A fitted model's guesses for materials that may not exist

We ran ML-HSE06 + SOC on the CdSe0.375S0.625/MgTe0.4375S0.5625 interface, (001) orientation, at the in-plane lattice constant of ZnTe (remark: this method failed a lab check) and found that its hole barrier from the first layer into the second is -0.2 eV.